Machine-learning estimates, not calculations

Formula, Functional, Remark, Work of separation [J/m²]
TiN (001)/SnO₂ (101) interface, ML-predicted r2SCAN+rVV10, this method failed a lab check: a work of adhesion's change between two substrates, 2.5
film of fcc Ag (111) on trigonal TiSe₂ (0001), ML-predicted r2SCAN+rVV10, -, 1
film of trigonal SnSe₂ (0001) on rhombohedral RbErO₂ (101̄4), ML-predicted r2SCAN+rVV10, -, 0.4
film of cubic Ir (110) on cementite-type Cr₃C (011), ML-predicted r2SCAN+rVV10, -, 6.1
P63/mmc NiSb(10-11) on Cmcm Ta3N5(023), ML-predicted r2SCAN+rVV10, this method failed a lab check: work of separation, 1.7
film of body-centered tetragonal In (110) on β′-TaRu (101), ML-predicted r2SCAN+rVV10, -, 2.4
film of cubic LaTe (100) on cubic SrZrO₃ (100), ML-predicted r2SCAN+rVV10, this method failed a lab check: work of separation, 1
R-3m Bi(0001) on P21/c Ba2Bi2O5(10-1), ML-predicted r2SCAN+rVV10, this method failed a lab check: work of separation, 0.3
film of cubic HfB₁₂ (110) on cuprite Cu₂O (110), ML-predicted r2SCAN+rVV10, this method failed a lab check: work of separation, 2.7
film of cubic SrHg (111) on cubic FeNi₃ (111), ML-predicted r2SCAN+rVV10, -, 2.2
R-3m PtTe(0001) on Fm-3m Ni(100), ML-predicted r2SCAN+rVV10, -, 2.2
P-4m2 InGaSb2(001) [zincblende (100)] on F-43m GaSb(110), ML-predicted r2SCAN+rVV10, -, 0.7
I4/mcm CoSn2(110) on Fm-3m SnF3(100), ML-predicted r2SCAN+rVV10, this method failed a lab check: work of separation, 0.5
Fddd TiGe2(010) on Fm-3m Li2Se(111), ML-predicted r2SCAN+rVV10, this method failed a lab check: work of separation, 0.4
film of fcc Au (110) on cubic CsPbBr₃ (100), ML-predicted r2SCAN+rVV10, this method failed a lab check: work of separation, 0.7
P4/mmm TiAl(001) on Pnnm In4Se3(010), ML-predicted r2SCAN+rVV10, this method failed a lab check: work of separation, 2